Machine-learning estimates for materials that may not exist (not calculations)

Cs2WO4 (C2/m), interstitial O, in the growth that favours it most; ML-r²SCAN with HSE06 band edges (remark: further charges may be stable); E_form at the VBM (q = +1): 1.24 eV
CaIn2P2AuO8 (No. 166); ML-r²SCAN shifted to the HSE06 gap; birefringence in the long-wavelength limit: 0.135
TeO2Br2 (No. 9); ML-r²SCAN+rVV10; c-axis hole mass m_h,c: 1.42 m_0
KMo2O2(AsO4)(As2O7) (No. 15); ML-r²SCAN+U shifted to the HSE06 gap; Abbe value: 23.5
Ba4Rh2AgZn (No. 187); ML-r²SCAN+rVV10; modulus of elasticity in tension: 13.2 GPa
Nb2VCo3As2Se (Pnma); ML-DFT (PBEsol); largest site-resolved magnetic moment: 0.54 μ_B
Ta6Zn2Mo3RuAu4 (P2); ML-DFT (r2SCAN); cohesive energy E_c: 5.69 eV/atom
Y2Cu3InGa4 (No. 115); ML-DFT (r2SCAN); rms electron group velocity at E_F: 7.43 ×10⁵ m/s
Rb2LiTiF6 (No. 71); ML-r²SCAN+U; electron effective mass along the c axis: 25.2 m_0
UFe2Cu7B2O16 (No. 58); ML-r²SCAN+U; energy separation to the next conduction band of the same spin: 0.01 eV
Ba3Mg2Cu2Bi4 (P-3m1); ML-r²SCAN+rVV10; density of states effective mass for electrons: 1.06 m_0
LaTe2As3 (C2/m); ML-optB86b-vdW; density: 5.95 g/cm^3